All results below come from a machine-learned surrogate that estimates what the named method would give; none is a calculation or measurement. Some random noise has been added.

Estimated relaxed adhesion energy (work per area to split the interface, minimized over which surface keeps the impurity) for the Cu(111)/BaO-terminated BaZrO₃(001) (cubic perovskite structure) stack with Cl at 2.8 atoms per nm² between the layers (remark: not checked against measurements) (ML-predicted r²SCAN): about 0.3 J/m2.
In ML-predicted r²SCAN, the interfacial work of separation (both surfaces relaxed, impurity retained by the one that binds it more strongly) associated with Sn(100) on ZrSiO₄(100) (zircon structure) with O at an areal density of 5.1 nm^-2 where the two meet (remark: not checked against measurements) is 1.0 J/m2.
According to ML-predicted r²SCAN, the work of adhesion (energy per area to part the interface into relaxed surfaces, leaving the impurity where the energy is lower) for Re(0001) deposited over 1.2e15 atoms/cm² of N on WO₃(010) (monoclinic tungsten trioxide structure) (remark: not checked against measurements) equals about 0.1 J/m2.
At the ML-predicted r²SCAN level, the bulk-to-interface segregation energy for As occupying one Si site where NbCrN (relaxed from COD 1528599) meets Si(001) (remark: an idealized interface) is -1.0 eV.
Turning to a film of Pt(111) on ZrO₂(001) (tetragonal zirconia structure) with 2.6 atoms of B per square nanometre at the interface (remark: this method failed a lab check: a work of adhesion's change between two substrates), the ML-predicted r²SCAN+rVV10 relaxed work of separation (impurity left on the energetically preferred surface) amounts to about 1.6 J/m2.
The binding energy Eb (positive means attraction) for neutral pair from neutral constituents obtained with ML-predicted HSE06 for interstitial Fe next to interstitial Sc in zinc-blende SiGe (F-43m, an ordered alloy) is 1.28 eV.
Note on a defect pair in monolayer WSe₂ with P occupying one Se site next to Si occupying one W site: neutral-pair binding energy (positive when the pair is more stable than its separate neutral parts) with ML-predicted HSE06 is 1.0 eV.
For the Ni–Cr complex (Ni_{i}–Cr_{i}) in beta-gallium(III) oxide, the ML-predicted HSE06 binding energy of the complex for neutral pair from neutral constituents (positive = bound) is about 1.4 eV.
ML-predicted HSE06 predicts the E_bind for neutral defects (positive = bound) for the Li interstitial adjacent to Sc-site Si in C-type scandium(III) oxide to be 0.53 eV.
The ML-predicted HSE06 interstitial binding energy (relative to the existing neutral cluster and a distant neutral interstitial, positive if bound) for interstitial Ni added to the vacancy-dopant cluster InV in diamond-cubic Ge is about 2.7 eV.
